{"formula": "CsSrTa2O6(OH)", "sg": "Ama2", "xc": "ML-HSE06", "predicted E_g (with SOC) [eV]": 3.7}
{"formula": "La5Sb4Te", "sg": "I4/mmm", "xc": "ML-r²SCAN+rVV10", "volume-normalized absorption cross section of a small nanosphere in water (400–700 nm) [μm²/μm³]": 11}
{"formula": "CdBr2", "sg": "C2/m", "xc": "ML-r²SCAN+rVV10", "vib. free energy (298 K) [meV atom⁻¹]": -64}
{"formula": "BaLaCuTe3", "sg": "Pnma", "xc": "ML-r²SCAN+rVV10", "average phonon frequency [cm⁻¹]": 95}